C8H16Ba2O14 (space group P-3m1) / ML-HSE06 / predicted E_gap 6.5 eV
monoclinic KNbO2F2 (space group Pc, No. 7) / an ML model of an optimally tuned hybrid with spin-orbit coupling / predicted E_gap 5.4 eV
SiNCl (space group R3m) / ML-HSE06 / predicted E_gap 5.4 eV
monoclinic TlV4Se6S2 (space group Cm, No. 8) / ML-GW (G0W0@HSE06) / predicted E_gap 0.7 eV